Surrogate-model predictions

Within ML-r²SCAN+rVV10, cubic BaSe(100) on an orthorhombic PbCl2(100) substrate is found to have a work of separation of 0.36 J/m².